Sr3Sc2Ga4 (C2/m) / ML-DFT-r2SCAN / modulus of rigidity (G): 24 GPa
Ag₂BeSnS₄ (I-4, #82) / ML-r2SCAN+rVV10 / bulk elastic modulus: 69 GPa
V₃Mo₂S₁₂(1 1 0) surface (Pbcn, #60) / ML-RPBE / RPBE-calculated adsorption energy E_ads for CO: -0.3 eV
LaAl₇N₈(0 2 1) surface (Cm, #8) / ML-r2SCAN+rVV10 / specific surface energy: 1.8 J m⁻²
CoNi₂Ir₃ (C2/m, #12) / ML-DFT-r2SCAN / intraband plasma frequency: 4.7 eV
YHf4N4 (C2/m), neutral N vacancy, N-rich / ML-DFT-r2SCAN / defect formation enthalpy ΔH_f: 4.0 eV
GaN (000-1) covered by MgRh / ML-DFT-r2SCAN / γ_int: 1.5 J m⁻²
Nb₁₉BSe₁₁ (C2/m, #12) / ML-DFT-r2SCAN / predicted energy band gap: 0.0 eV